Approximate values from a learned model for materials that may not exist (not calculations):

LaBSe$_3$ (P2$_1$/c, #14)
functional: ML-r2SCAN
valence-band hole effective mass: 0.9 m_e

Li2TlSbBr6 (R-3)
functional: ML-r2SCAN+rVV10
valence-band hole effective mass: 0.8 m_e

GdSbO$_4$ (C2/c, #15)
functional: ML-r2SCAN
valence-band hole effective mass: 4 m_e

ScS$_2$ (C2/m, #12)
functional: ML-r2SCAN+rVV10, without spin-orbit coupling, averaged at 300 K, over all directions
average effective mass of holes: 0.7 m_e

BiAlSiO$_5$ (P2$_1$/c, #14)
functional: ML-r2SCAN
valence-band hole effective mass: 2.7 m_e

Be$_2$Ti$_3$CN$_4$ (P2$_1$, #4)
functional: an ML model of a calculation of effective masses (r2SCAN on HSE06's structure, without spin-orbit coupling)
average effective mass of holes: 0.7 m_e

NaBeInCl4 (P-1)
functional: ML-r2SCAN+rVV10
valence-band hole effective mass: 1.6 m_e

Rb$_8$NdSm$_7$O$_{16}$ (R$\bar{3}$m, #166)
functional: ML-r2SCAN+rVV10
valence-band hole effective mass: 2.5 m_e

FeIn$_2$VO$_7$ (Imma, #74)
functional: ML-r2SCAN+U
valence-band hole effective mass: 2.2 m_e

La$_2$HfN$_2$Te$_2$ (I4/mmm, #139)
functional: ML-r2SCAN
valence-band hole effective mass: 0.4 m_e

ZnCr$_2$Te$_2$S$_2$ (F$\bar{4}$3m, #216)
functional: ML-r2SCAN
valence-band hole effective mass: 0.8 m_e

NH$_4$AsO$_2$(HPO$_4$) (Pca2$_1$, #29)
functional: ML-r2SCAN+rVV10
valence-band hole effective mass: 18 m_e

AgGaCrF6 (C2)
functional: ML-r2SCAN+U
valence-band hole effective mass: 17 m_e

NH$_4$BaBr$_3$ (P2$_1$, #4)
functional: ML-r2SCAN+rVV10
valence-band hole effective mass: 2.7 m_e

Rb$_2$AgI$_3$ (Pnma, #62)
functional: ML-r2SCAN+rVV10
valence-band hole effective mass: 2.9 m_e

SrBiCoO4 (P-1)
functional: ML-r2SCAN+U
valence-band hole effective mass: 10 m_e

Ba$_4$AcY$_2$LuO$_{10}$ (P4$_2$/mcm, #132)
functional: ML-r2SCAN
valence-band hole effective mass: 1.7 m_e

Na$_5$CoO$_2$Te (P4/mmm, #123)
functional: ML-r2SCAN
valence-band hole effective mass: 28 m_e

Ba$_4$AsRhWO$_{11}$ (Cmmm, #65)
functional: ML-r2SCAN
valence-band hole effective mass: 4 m_e

K3TaPoSe3 (R3m)
functional: ML-r2SCAN+rVV10
valence-band hole effective mass: 1.5 m_e

Li$_2$Zn$_2$Si$_2$O$_7$ (Ama2, #40)
functional: ML-r2SCAN
valence-band hole effective mass: 4 m_e

AlGa$_3$Sb$_4$ (P$\bar{4}$3m, #215)
functional: ML-HSE06 with spin-orbit coupling where it matters, averaged at 300 K, over all directions
HSE06 mean hole effective mass m$_h$*: 0.29 m_e

KCu$_2$VSe$_4$ (Ama2, #40)
functional: ML-r2SCAN
valence-band hole effective mass: 1.2 m_e

Ba$_3$La$_4$Dy$_2$O$_{12}$ (Pc, #7)
functional: ML-r2SCAN+rVV10
valence-band hole effective mass: 4 m_e

VCl$_2$·2H$_2$O (C2/m, #12)
functional: ML-r2SCAN+U
valence-band hole effective mass: 25 m_e

NH$_4$MgBr$_3$ (P6$_3$, #173)
functional: ML-r2SCAN+rVV10
valence-band hole effective mass: 3.0 m_e

C$_4$H$_8$ClLiO$_2$ (P2$_1$2$_1$2$_1$, #19)
functional: ML-r2SCAN+rVV10
valence-band hole effective mass: 12 m_e

SrGa$_4$Se$_7$ (Pmn2$_1$, #31)
functional: ML-r2SCAN+rVV10
valence-band hole effective mass: 1.4 m_e

Lu$_2$Hf$_2$O$_5$S$_2$ (I4/mmm, #139)
functional: ML-r2SCAN
valence-band hole effective mass: 0.8 m_e

K3RbGeCl2F4 (Fdd2)
functional: ML-r2SCAN+rVV10
valence-band hole effective mass: 7 m_e

SiV2O6 (I-43m)
functional: ML-r2SCAN+U
valence-band hole effective mass: 10 m_e

Be$_2$AlCN (P3m1, #156)
functional: ML-r2SCAN
valence-band hole effective mass: 0.8 m_e